# Neural-network predictions for known or invented materials

ML-r2SCAN+rVV10 run on RbTlCdSe3 (C2/c) finished: hole density of states mass = 2.44 m_e
ML-r2SCAN+rVV10 run on AgAuSn2S4 (Fmm2) finished: interband ε2 (3 eV) = 5.08